Neural-network predictions for materials that may not exist.

We ran ML-r²SCAN on Y7Ni2Ti2 in Imm2 and found that its unscreened plasma energy of the conduction electrons is 1.6 eV.
When hexagonal Pd7AgAs2 in P6/mmm is calculated with ML-r²SCAN, the unscreened plasma energy of the conduction electrons is 4.4 eV.